Estimates, from a fitted model

Update: Mn3Pr2(SiO4)3 ML-estimated elastic stiffness c_44 is 66 GPa.